At the ML-HSE06 level, KGdW2O8 [C2/c] shows an ε_∞ of 3.87.

According to ML-HSE06, Ba3SrTi4O12 [Im-3m] has an ε_∞ of 5.35.

According to ML-r2SCAN, Ra8HfTi7O24 [I4mm] has an ε_∞ of 5.17.

According to ML-B3LYP, Sb2MgO4 [Fddd] has an ε_∞ of 4.02.

According to ML-HSE06, P5O12 [C2] has an ε_∞ of 2.51.

According to ML-HSE06, AgTaO3 [Cmcm] has an ε_∞ of 5.37.

According to ML-r2SCAN, K9Y3TcBi6As [P21/c] has a r2SCAN electronic dielectric constant of 7.56.

At the ML-HSE06 level, Ti3Fe4Si2Ru2O21 [P21] shows an ε_∞ of 6.29.